Predictions of a model fitted to DFT for real and hypothetical materials (not calculations):

Nd₄Se₃Br₆ (space group C2/c) was studied in ML-r2SCAN+rVV10, where its longitudinal sound speed equals 3.51 km/s.
Y₃Ga₂Ge₃ (space group Cmcm) was studied in ML-r2SCAN meta-GGA, where its longitudinal sound speed equals 4.81 km/s.
Within ML-r2SCAN meta-GGA, SmLu₃ (space group P6₃/mmc) is found to have a longitudinal sound speed of 3.03 km/s.
Within ML-r2SCAN meta-GGA, TaNbCr (space group Imma) is found to have a longitudinal sound speed of 5.30 km/s.
Nb₃TaTe₃ (space group P6₃/m) was studied in ML-r2SCAN meta-GGA, where its longitudinal sound speed equals 3.98 km/s.
Within ML-r2SCAN meta-GGA, HoHfSi (space group P4/nmm) is found to have a longitudinal sound speed of 4.27 km/s.
LiNbO₃ (space group Pnma) was studied in ML-r2SCAN+U, where its longitudinal sound speed equals 7.23 km/s.
Sc6MnCu5 (space group Immm) was studied in ML-r2SCAN meta-GGA, where its longitudinal sound speed equals 5.26 km/s.